Approximate values from a learned model for real and hypothetical materials (not first-principles results):

With ML-r²SCAN+rVV10, we obtain for ThN(111) (Fm-3m) on top of NdSF(001) (P4/nmm) (remark: this method failed a lab check) an interfacial work of separation of 1.8 J m-2.

Calculations on BaCu2O2(001) (I41/amd) on top of ScNiSb(110) (F-43m) with ML-r²SCAN+rVV10 (remark: this method failed a lab check) yield an interfacial work of separation of 1.7 J m-2.

With ML-r²SCAN+rVV10, we obtain for KMgF3(100) (Pm-3m) on top of Ag2BaGeS4(100) (I-42m) (remark: this method failed a lab check) an interfacial work of separation of 0.3 J m-2.

With ML-r²SCAN+rVV10, we obtain for Fe3O4(110) (Fd-3m) on top of Cu2O(110) (Pn-3m), coincidence cell 2 (remark: this method failed a lab check) an interfacial work of separation of 1.6 J m-2.

With ML-r²SCAN+rVV10, we obtain for TaN(10-10) (P-62m) on top of KTaO3(11-20) (R3c) (remark: this method failed a lab check) an interfacial work of separation of 2.4 J m-2.

Calculations on Fm-3m ThGe(100) on Pnma LaScO3(001) with ML-r²SCAN+rVV10 (remark: this method failed a lab check) yield an interfacial work of separation of 1.4 J m-2.

Calculations on Pd16S7(110) (I-43m) on top of YCuS2(001) (Pnma) with ML-r²SCAN+rVV10 (remark: this method failed a lab check) yield an interfacial work of separation of 1.3 J m-2.

Calculations on Fm-3m LiF(100) on Fm-3m BaTe(100) with ML-r²SCAN+rVV10 (remark: this method failed a lab check) yield an interfacial work of separation of 0.3 J m-2.